Estimated by a model fitted to DFT

| compound | symmetry | case | theory | remark | result |
|---|---|---|---|---|---|
| zinc-blende GaAs | F-43m | Ba on Ga's site next to Ga on As's site | surrogate HSE06 | - | binding energy associated with Ba_Ga(+1) + Ga_As(+1) → Ba_Ga–Ga_As(+2) 1.05 eV |
| β-Si3N4 | - | Al on Si's site next to Na on Si's site | estimated HSE06 | shallow levels aren't counted | ε(-3/-4) above the valence band maximum 3.49 eV |
| alpha-aluminum oxide | R-3c, No. 167 | pair made of a vanadium interstitial defect and interstitial Al | ML-estimated HSE | - | binding energy (Al_i^+3 + vanadium_i^+2 ⇌ (Al_i-vanadium_i)^+5, > 0 is attractive) -1.6 eV |
| BeO | - | Sc_Be bound to a nearest-neighbour Be vacancy carrying total charge -1, wurtzite | ML-predicted HSE06 | - | energy barrier for diffusion (excluding formation) 2.26 eV |
| CdTe | - | Br_i in charge state -1, zinc-blende | estimated r2SCAN | - | kinetic barrier to long-range diffusion 0.85 eV |
| baddeleyite-type HfO2 | - | Sn atom occupying a Hf site paired with an extra, interstitial H atom | estimated HSE06 | - | binding energy with the Fermi level at the conduction band's bottom -0.14 eV |
| AlN | P63mc | migration of interstitial Pd, wurtzite, charge +1 | ML-predicted r2SCAN | - | activation energy for migration 0.99 eV |
| zinc-blende GaP | F-43m | nearest-neighbour configuration of interstitial Cl and substitutional In on the Ga site | ML-estimated HSE06 | - | binding energy (positive if they attract) (Fermi level at mid-gap) 0.15 eV |